Estimated by a model fitted to DFT

crystal & symmetry & case & method & result \\
\hline
4H-SiC & P63mc & beryllium in place of one carbon atom paired with phosphorus on the carbon site & estimated HSE06 & binding energy with pair and constituents neutral 2.99 eV \\
polar orthorhombic HfO2 & - & complex of the K-on-Hf substitution and one Mo atom in place of a host Hf atom at nearest-neighbour separation & ML-predicted HSE06 & association energy for K_Hf(-1) + Mo_Hf(+2) → K_Hf–Mo_Hf(+1) 0.78 eV \\